| Compound | Theory | Remark | Unrelaxed work of separation [J/m²] |
|---|---|---|---|
| CaSi/SiO2 | ML-r2SCAN | a learned potential made the glass | 2.01 |
| In3Re on amorphous Al2O3 | ML-r2SCAN | a learned potential made the glass | 0.47 |